amorphous germanium-tellurium-sulfur (26 at.% Ge, 25 at.% Te and 49 at.% S) was studied in ML-r²SCAN with HSE06's shift (remark: a learned potential made the glass; this method failed a lab check), where its estimated Tauc gap equals 1.22 eV. Within ML-r²SCAN with HSE06's shift, amorphous La₁₉.₈Hf₁₃.₉Zr₂.₉O₆₃.₄ (remark: a learned potential made the glass; this method failed a lab check) is found to have an estimated Tauc gap of 5.32 eV. amorphous Al₂₅.₁Zr₁₂.₄Si₅.₁O₂₇N₃₀.₄ was studied in ML-r²SCAN with HSE06's shift (remark: a learned potential made the glass; this method failed a lab check), where its estimated Tauc gap equals 3.69 eV. amorphous Si₁₅.₁B₁₀.₉Zr₉.₁O₆₄.₉ was studied in ML-r²SCAN with HSE06's shift (remark: a learned potential made the glass; this method failed a lab check), where its estimated Tauc gap equals 5.85 eV. Within ML-r²SCAN with HSE06's shift, amorphous germanium-silicon-tellurium-sulfur (49 at.% Ge, 4 at.% Si, 37 at.% Te and 10 at.% S) (remark: a learned potential made the glass; this method failed a lab check) is found to have an estimated Tauc gap of 0.44 eV. Within ML-r²SCAN with HSE06's shift, amorphous Hf₁₅.₄Si₁₂.₉Sr₇.₅O₆₄.₂ (remark: a learned potential made the glass; this method failed a lab check) is found to have an estimated Tauc gap of 5.92 eV. amorphous Sc₂₃.₂Na₁₄.₇Ti₆.₇O₅₅.₅ was studied in ML-r²SCAN with HSE06's shift (remark: a learned potential made the glass; this method failed a lab check), where its estimated Tauc gap equals 4.74 eV. amorphous Si₃₁.₄Mg₅.₁O₅₄.₆N₈.₉ was studied in ML-r²SCAN with HSE06's shift (remark: a learned potential made the glass; this method failed a lab check), where its estimated Tauc gap equals 6.06 eV.